These calculated values have been blurred a little, so none is exact

Q: What does approximate HSE06 give for a pair made of Y replacing Zr and Ge replacing Zr in monoclinic zirconium(IV) oxide?
A: The (0/-) CTL above the VBM is 0.75 eV.

Task: estimate the approximate HSE06 result for a pair made of a vacancy on the B sublattice and a N-on-B antisite in hexagonal boron nitride (remark: N_B–v_B(+2) may not be converged; N_B(+2) may not be converged; v_B can rearrange into a lower defect).
Answer: association energy (N_B•• + V_B× ⇌ (N_B–V_B)••, positive means attraction) 3.54 eV

Task: estimate the approximate HSE06 result for a pair made of Lu replacing Hf and Ba replacing Hf in monoclinic hafnium(IV) oxide [P21/c, no. 14] (remark: the host may rearrange around Ba_Hf–Lu_Hf(-1)).
Answer: (-/3-) CTL above the VBM 2.01 eV

Task: estimate the approximate HSE06 result for a pair made of a vacancy on the N sublattice and Y replacing Al in wurtzite aluminium nitride.
Answer: association energy (neutral pair from neutral constituents, positive means attraction) 1.35 eV

Task: estimate the approximate HSE06 result for a pair made of a substitutional Au atom and a substitutional Al atom in diamond cubic elemental silicon [Fd-3m, no. 227].
Answer: association energy (Al_Si′ + Au_Si′ ⇌ (Al_Si–Au_Si)′′, positive means attraction) 0.37 eV

Q: What does approximate HSE06 give for a pair made of N replacing O and F replacing O in zircon (ZrSiO4) (remark: F_O–N_O(+5) may not be converged; the host may rearrange around F_O–N_O(+5); the host may rearrange around N_O(+4))?
A: The association energy (F_O• + N_O•••• ⇌ (F_O–N_O)•••••, positive means attraction) is -0.51 eV.

Task: estimate the approximate HSE06 result for B on Si's site next to C on Si's site in beta-Si3N4 [P63/m].
Answer: association energy (Fermi level in the middle of the gap, positive means attraction) -0.02 eV

Q: What does approximate HSE06 give for a pair made of N replacing O and Al replacing Mg in MgO (magnesium monoxide) [Fm-3m, no. 225]?
A: The association energy (Al_Mg• + N_O′ ⇌ (Al_Mg–N_O)×, positive means attraction) is 0.65 eV.

Task: estimate the approximate HSE06 result for a pair made of an interstitial H atom and a C-on-Si antisite in 4H-carborundum.
Answer: association energy (C_Si× + H_i′ ⇌ (C_Si–H_i)′, positive means attraction) 0.78 eV

Task: estimate the approximate HSE06 result for a pair made of La replacing Al and Hf replacing Al in α-aluminum(III) oxide [R-3c, no. 167].
Answer: association energy (Hf_Al′ + La_Al× ⇌ (Hf_Al–La_Al)′, positive means attraction) 0.25 eV

Task: estimate the approximate HSE06 result for a pair made of interstitial O and Zr replacing La in hexagonal lanthanum sesquioxide.
Answer: (2+/+) CTL above the VBM 0.51 eV

Task: estimate the approximate HSE06 result for Be on Ga's site next to Sc on Ga's site in wurtzite GaN [P63mc].
Answer: association energy (Be_Ga′ + Sc_Ga× ⇌ (Be_Ga–Sc_Ga)′, positive means attraction) -0.32 eV